* KAuN12 in #15: ML-r2SCAN ionic permittivity 2.49
* Sr6CdHfB6O18 in #148: ML-r2SCAN ionic permittivity 8.5